Surrogate-model predictions

Q: What does surrogate r²SCAN+rVV10 give for P213 RhSi(100) on P63/mmc TiSe(10-10)?
A: The work of interfacial separation is 1.4 J m-2.

Task: estimate the surrogate r²SCAN+rVV10 result for a film of Zn(0001) on pseudobrookite-type Ta₃N₅(011) (remark: this method failed its lab check).
Answer: work of separation (WoS) 0.96 J m-2

Q: What does surrogate r²SCAN+rVV10 give for P4mm BaTiO3(110) on Aem2 Bi2TeO5(100)?
A: The work of interfacial separation is 0.51 J m-2.

Q: What does surrogate r²SCAN+rVV10 give for wurtzite CuI(10-10) grown on Sr₃SiO₅(101)?
A: The work of interfacial separation is 0.75 J m-2.

Q: What does surrogate r²SCAN+rVV10 give for a film of Al(001) on Si-ended A15-type Mo₃Si(110) (remark: this method has passed no lab check, and failed one on pairs that react)?
A: The work of separation (WoS) is 2.45 J m-2.

Q: What does surrogate r²SCAN+rVV10 give for SrPd₂(100) grown on LaCuOSe(102) (remark: this method failed a lab check: work of separation)?
A: The work of interfacial separation is 1.34 J m-2.

Task: estimate the surrogate r²SCAN+rVV10 result for I41/amd GdVO4(100) on Pmc21 ScAlN2(010) [wurtzite (10-10)].
Answer: work of interfacial separation 1.63 J m-2

Q: What does surrogate r²SCAN+rVV10 give for VRh₃(100) grown on LuS(100)?
A: The work of interfacial separation is 3.08 J m-2.

Task: estimate the surrogate r²SCAN+rVV10 result for PtSn(10-10) grown on K₂MgH₄(001) (remark: this method failed a lab check: work of separation).
Answer: work of interfacial separation 0.69 J m-2

Task: estimate the surrogate r²SCAN+rVV10 result for Re(10-10) grown on Ni₃Se₂(01-12).
Answer: work of interfacial separation 2.85 J m-2

Task: estimate the surrogate r²SCAN+rVV10 result for Amm2 KNbO3(010) on Fm-3m Na2Se(111).
Answer: work of interfacial separation 0.44 J m-2

Task: estimate the surrogate r²SCAN+rVV10 result for WTe₂(001) grown on Y₃Ge₅(010).
Answer: work of interfacial separation 0.66 J m-2

Task: estimate the surrogate r²SCAN+rVV10 result for Sc₂C(0001) grown on Ti₅Te₄(100).
Answer: work of interfacial separation 1.23 J m-2

Task: estimate the surrogate r²SCAN+rVV10 result for Y(0001) on TiAl-ended Ti3AlN(111) (antiperovskite structure) (remark: this method has passed no lab check, and failed one on pairs that react).
Answer: work of separation (WoS) 2.86 J m-2

Q: What does surrogate r²SCAN+rVV10 give for VNi₃(101) grown on NbSi₂(10-11)?
A: The work of interfacial separation is 5.05 J m-2.

Q: What does surrogate r²SCAN+rVV10 give for Au(111) grown on Fe₂O₃(0001) (remark: this method failed a lab check: work of separation)?
A: The work of interfacial separation is 1.19 J m-2.

Task: estimate the surrogate r²SCAN+rVV10 result for Nb₃Si(100) grown on FeSn(20-21).
Answer: work of interfacial separation 2.9 J m-2

Task: estimate the surrogate r²SCAN+rVV10 result for Sr(001) on Ta-ended TaN(10−11) (tungsten carbide structure) (remark: this method has passed no lab check, and failed one on pairs that react).
Answer: work of separation (WoS) 1.83 J m-2

Q: What does surrogate r²SCAN+rVV10 give for MoSe₂(0001) grown on Si₂N₂O(100)?
A: The work of interfacial separation is 0.39 J m-2.

Task: estimate the surrogate r²SCAN+rVV10 result for Cu₂CdSiS₄(110) grown on GeSe(100).
Answer: work of interfacial separation 0.32 J m-2

Q: What does surrogate r²SCAN+rVV10 give for Nb₃Pt(100) grown on Sr₃As₄(110) (remark: this method failed a lab check: work of separation)?
A: The work of interfacial separation is 2.78 J m-2.

Q: What does surrogate r²SCAN+rVV10 give for CoAsS(010) grown on Na₂O(110)?
A: The work of interfacial separation is 0.74 J m-2.

Task: estimate the surrogate r²SCAN+rVV10 result for P-6m2 WC(11-20) on Fm-3m La(100).
Answer: work of interfacial separation 3.41 J m-2

Task: estimate the surrogate r²SCAN+rVV10 result for TiS₂(0001) grown on Y₂GeO₅(20-1).
Answer: work of interfacial separation 0.39 J m-2